# Machine-learning estimates for real and hypothetical materials

According to ML-r²SCAN+U, FeSc3O6 (space group C2) has a modulus of elasticity in shear of 82 GPa.

At the ML-r²SCAN+rVV10 level, GdNbO4(010) (C2/c) on BeF2(10-10) (P3121) (remark: this method failed a lab check) shows a work of interfacial separation of 1.50 J/m2.

According to an ML model of a dielectric-dependent hybrid+SOC, K0.5Ag0.5NbO3/Sr0.5Pb0.5HfO3 on Ba0.5Sr0.5Hf0.75Sn0.25O3(001) (remark: this method failed a lab check) has a valence band offset ΔEv (positive if lower in Sr0.5Pb0.5HfO3) of -0.37 eV.

At the ML-HSE06+SOC level, the AlGaN (Al content 12.5%)/In0.125Al0.625Ga0.25N interface, strained to GaN (10−10) (remark: this method failed a lab check) shows a conduction band offset ΔEc (positive if lower in Al0.125Ga0.875N) of 0.14 eV.

According to ML-r²SCAN+rVV10, Th5AlSb4 (space group I4/m) has an estimated bandgap of 0.00 eV.

According to ML-r²SCAN, the (112) face of PaS4U (space group No. 141) has an electron work function of 4.28 eV.

At the ML-r²SCAN+rVV10 with HSE06 band edges level, PtO2(010) (Pnnm) covered by CuAu3(110) (Pm-3m) (remark: this method failed a lab check) shows an electron injection barrier of 1.00 eV.

At the ML-r²SCAN, quasi-harmonic to first order level, BaLa2AlO4N (space group I4/mcm) shows a r2SCAN-calculated average linear thermal expansivity at T = 300 K of 11.7 10⁻⁶/K.

At the ML-r²SCAN level, Gd2Cr3O12 (space group C2/c) (remark: without LO-TO splitting) shows a top zone-centre optical mode of 993 cm-1.

According to ML-r²SCAN with HSE06 band edges, 3C-SiC(100) covered by Pt5Ga3 (remark: this method failed a lab check) has an electron injection barrier of 0.73 eV.

According to ML-r²SCAN, La3RhS (space group No. 63) has an estimated bandgap of 0.00 eV.

At the ML-r²SCAN+rVV10 with HSE06 band edges level, a SnS2(0001) (P-3m1)/SrCaSi(001) (Pnma) heterostructure shows a valence band offset ΔEv (positive if lower in SrCaSi) of -1.67 eV.

At the ML-r²SCAN with HSE06 band edges level, N replacing Ge in GeO2 (space group No. 60) (under the most favorable growth conditions for the defect) (remark: further charges may be stable) shows a defect formation energy at mid-gap of 7.53 eV.

At the ML-HSE06+SOC level, the AlGaAs (Al content 81.25%)/GaAs interface, strained to Si0.03125Ge0.96875 (110) (remark: this method failed a lab check) shows a conduction band offset ΔEc (positive if lower in Al0.8125Ga0.1875As) of -0.17 eV.

At the ML-r²SCAN level, amorphous Y-La-Zr-O (cation ratio Y:La:Zr = 43:37:20) (remark: a learned potential made the glass) shows a static relative permittivity εr of 22.5.

At the ML-r²SCAN level, amorphous As62Sc27Y11 oxynitride with 26% N (remark: a learned potential made the glass) shows an energy of formation (E_form) of -2.10 eV per atom.